Estimates, from a fitted model

Columns: ML-estimated highest zone-centre phonon frequency [cm^-1]; ML-estimated Debye temperature [K]
R3m Li3BiSe3: 320, 214
H$_2$PbSBrCl: 1900, 155
P4$_3$32 Li$_{2.14}$Fe$_3$Sr$_{0.86}$O$_8$: 650, 530
BaSb2Te4: 160, 158
Ir$_{0.2}$Cr$_{0.8}$O$_2$: 780, 612
H$_8$WN$_2$O$_4$: 3000, 297
Hf$_{0.2}$Zr$_{0.8}$SiO$_4$: 1000, 683
ScLiAsHO$_5$: 1700, 521